Approximate values: calculated results with some random noise added.

The approximate HSE functional places the (0/-) defect level below the bottom of the conduction band for Cd on Ga's site next to Cd on Ga's site in wurtzite GaN (P63mc) at about 2.6 eV.
Applied to As migration by the interstitial mechanism in InP (F-43m, zinc-blende, charge +1) (remark: The lowest form's or the saddle's largest moves, in the smaller cell and then in HSE06, add up to over 0.8 Å, so HSE06's value is less sure), approximate r²SCAN gives the migration barrier for 3D diffusion as about 0.65 eV.
The predicted E_seg,min for the Ru(B) alloy at 750 K, using approximate r²SCAN, is about -1.9 eV.
Q: What is the approximate r²SCAN+rVV10 with HSE06 band edges valence band offset ΔEv (positive if lower in BaTiO₃) for the InGaSb₂(100) [P4̄m2] [zincblende (110)]/BaTiO₃(112̄0) [R3m] interface? A: about 3.31 eV.
The entry for the HfS₂(0001) [P3̄m1]/In₂Si₂O₇(010) [C2/m] interface records the approximate r²SCAN+rVV10 with HSE06 band edges valence band offset ΔEv (positive if lower in In₂Si₂O₇) as 0.6 eV.
Density functional theory with approximate r²SCAN puts the migration barrier for 3D diffusion for Ruᵢ migration in bixbyite In₂O₃ (+4 charge state, unpaired electrons: 2) (remark: The lowest form's or the saddle's largest moves, in the smaller cell and then in HSE06, add up to over 0.8 Å, so HSE06's value is less sure) at about 1.72 eV.
This section concerns Sb substituting for Si in atomic plane 5 of the interface between amorphous Ti₀.₅₀(Si,Ge)0.50 and Si₀.₅Ge₀.₅ (site 1, coordinated by 1 Ge and 3 Si, sample 4), whose electron barrier height shift in approximate r²SCAN (VASP, relaxed) is -0.80 eV.
Going by approximate r²SCAN with hybrid band edges, the hole tunneling barrier for an a-Sm₂O₃/InAs gate stack (remark: a learned potential made the glass; this method failed its lab check; 4f levels left out) should be 1.5 eV.
The approximate r²SCAN energy to transfer the dopant from the GaN interior to the interface for Si_Al or Si_Ga at the AlN/GaN(0001) interface (2.85×10¹⁴ cm⁻²) is 0.23 eV.
The approximate HSE functional places the binding energy Eb (neutral pair from neutral constituents, isolated defects minus complex) for the Na–H complex (Na_Zn–Hᵢ) in ZnO (remark: a level of Na_Zn may be missing) at about 3.43 eV.
Applied to Pb incorporated on Ge or Si sites at the boundary between the Si₀.₅Ge₀.₅ layer and the underlying Si(110) (1.19×10¹⁴ cm⁻²) (remark: the alloy is an ordered stand-in), approximate HSE gives the impurity energy at the interface relative to the Si interior as about 0.0 eV.
For the energy of an interstitial in bulk Si₀.₅Ge₀.₅ relative to the main interface site of the Si₀.₅Ge₀.₅/Ge(001) interface containing Li interstitials (1.55×10¹⁴ cm⁻²) (remark: the alloy is an ordered stand-in), approximate r²SCAN yields -0.12 eV.
Applied to Cmcm Y3Ge4(001) on R-3m B6P(01-12) (remark: this method failed a lab check: a barrier's change between two metals on one substrate), approximate r²SCAN+rVV10 with HSE06 band edges gives the φBp as about 2.2 eV.
The approximate HSE value of the impurity energy difference (In₀.₅Al₀.₅As bulk minus In₀.₅Ga₀.₅As bulk) for N in place of As at the interface of In0.5Al0.5As on In0.5Ga0.5As(001) (1.44×10¹⁴ per cm²) is -0.65 eV.
This section concerns the Ga–Sr complex (Ga_Zr–Sr_Zr) in monoclinic ZrO₂ (P2₁/c, monoclinic) (remark: the host may rearrange around Ga_Zr–Sr_Zr(0); the host may rearrange around Ga_Zr–Sr_Zr(-1)), whose acceptor ionization energy (0/-) in approximate PBE0 is 0.94 eV.
